{"formula": "melt-quenched amorphous Si21Sn46Te33", "xc": "ML-r²SCAN+rVV10", "remark": "a learned potential made the glass", "density [g/cm³]": 5.33}
{"formula": "melt-quenched amorphous Hf0.77Ta0.23O2.115", "xc": "ML-r²SCAN+rVV10", "remark": "a learned potential made the glass", "density [g/cm³]": 9.16}
{"formula": "melt-quenched amorphous Ta2O5-SiO2-HfO2 (31.6 mol% Ta2O5 and 13.2 mol% HfO2, balance SiO2)", "xc": "ML-r²SCAN+rVV10", "remark": "a learned potential made the glass", "density [g/cm³]": 5.42}
{"formula": "melt-quenched amorphous Si0.83B0.17OxNy (N/(N+O) = 0.35)", "xc": "ML-r²SCAN+rVV10", "remark": "a learned potential made the glass", "density [g/cm³]": 2.44}
{"formula": "amorphous Ge60Al32Ca8 oxynitride with 29% N", "xc": "ML-r²SCAN+rVV10", "remark": "a learned potential made the glass", "density [g/cm³]": 4.08}
{"formula": "a-B5Co25Fe66P4", "xc": "ML-DFT-r2SCAN", "remark": "a learned potential made the glass", "density [g/cm³]": 7.74}
{"formula": "melt-quenched amorphous Si0.54Hf0.46O2", "xc": "ML-r²SCAN+rVV10", "remark": "a learned potential made the glass", "density [g/cm³]": 5.24}
{"formula": "amorphous Si84Zr16 oxide", "xc": "ML-r²SCAN+rVV10", "remark": "a learned potential made the glass", "density [g/cm³]": 2.62}
{"formula": "melt-quenched amorphous HfO2-SiO2-Lu2O3 (27.8 mol% SiO2 and 7 mol% Lu2O3, balance HfO2)", "xc": "ML-r²SCAN+rVV10", "remark": "a learned potential made the glass", "density [g/cm³]": 7.54}
{"formula": "melt-quenched amorphous Ga0.49In0.3Sn0.21O1.605", "xc": "ML-r²SCAN+rVV10", "remark": "a learned potential made the glass", "density [g/cm³]": 6.13}
{"formula": "melt-quenched amorphous P2O5-SnO2-Nb2O5 (38.7 mol% SnO2 and 14.5 mol% Nb2O5, balance P2O5)", "xc": "ML-r²SCAN+rVV10", "remark": "a learned potential made the glass", "density [g/cm³]": 3.70}
{"formula": "amorphous Ge41Ta32In27 oxide", "xc": "ML-r²SCAN+rVV10", "remark": "a learned potential made the glass", "density [g/cm³]": 6.10}
{"formula": "melt-quenched amorphous Ga23Ge15Se62", "xc": "ML-r²SCAN+rVV10", "remark": "a learned potential made the glass", "density [g/cm³]": 4.55}
{"formula": "amorphous La71Hf22Si7 oxide", "xc": "ML-r²SCAN+rVV10", "remark": "a learned potential made the glass", "density [g/cm³]": 6.70}
{"formula": "a-Co30Cu9Ti15Zr46", "xc": "ML-DFT-r2SCAN", "remark": "a learned potential made the glass", "density [g/cm³]": 7.04}
{"formula": "amorphous Zn67Sn15Al11Nb7 oxide", "xc": "ML-r²SCAN+rVV10", "remark": "a learned potential made the glass", "density [g/cm³]": 5.52}
{"formula": "amorphous In77Zn16Ag7 oxide", "xc": "ML-r²SCAN+rVV10", "remark": "a learned potential made the glass", "density [g/cm³]": 6.79}
{"formula": "amorphous Si29Zn15Nb56", "xc": "ML-r²SCAN+rVV10", "remark": "a learned potential made the glass", "density [g/cm³]": 7.09}
{"formula": "melt-quenched amorphous BaO/P2O5/Al2O3-doped SiO2 (17.2 mol% BaO, 3.8 mol% P2O5 and 3.8 mol% Al2O3)", "xc": "ML-r²SCAN+rVV10", "remark": "a learned potential made the glass", "density [g/cm³]": 2.91}
{"formula": "melt-quenched amorphous Zr0.48Hf0.31Al0.21OxNy (N/(N+O) = 0.32)", "xc": "ML-r²SCAN+rVV10", "remark": "a learned potential made the glass", "density [g/cm³]": 6.61}
{"formula": "melt-quenched amorphous Y2O3-SiO2-B2O3 (40 mol% Y2O3 and 13.8 mol% B2O3, balance SiO2)", "xc": "ML-r²SCAN+rVV10", "remark": "a learned potential made the glass", "density [g/cm³]": 4.02}
{"formula": "melt-quenched amorphous MgO-ZnO-Nb2O5-In2O3 (43.6 mol% ZnO, 7.8 mol% Nb2O5 and 3.9 mol% In2O3, balance MgO)", "xc": "ML-r²SCAN+rVV10", "remark": "a learned potential made the glass", "density [g/cm³]": 4.73}
{"formula": "melt-quenched amorphous SiO2-BaO-P2O5 (39.1 mol% BaO and 14.9 mol% P2O5, balance SiO2)", "xc": "ML-r²SCAN+rVV10", "remark": "a learned potential made the glass", "density [g/cm³]": 3.70}
{"formula": "melt-quenched amorphous P2O5/Na2O/BaO-doped SiO2 (12.4 mol% P2O5, 5.3 mol% Na2O and 4.7 mol% BaO)", "xc": "ML-r²SCAN+rVV10", "remark": "a learned potential made the glass", "density [g/cm³]": 2.44}